Estimates, from a fitted model

ML-estimated bandgap [eV]:
LiIn₃P₂S₁₀ | 2.93
SrReH₉ (P6₃/mmc) | 3.72
Cu₂AgBa₀.₉Sr₀.₁S₄ | 1.46
Si₉H₅MoO₃F₃ | 2.14
CsMgBr₃ (cesium magnesium tribromide) (P6₃/mmc) | 6.46
MgYAsO | 2.07
Eu2MoO6 | 3.16
Cs₂.₇Ni₀.₃As | 0.63
ErSbO₄ | 4.27
TlCd₂GaS₄ | 2.46
GdBiIn₂O₆ | 2.94
K₂Mn₃P₄O₁₄ | 5.44
ZnAg₂P₂S₆ | 2.65
MgGeAs₂ (magnesium germanium arsenide) | 1.49
Ag2ZnS4Ge | 2.54
Al₂GeS | 1.80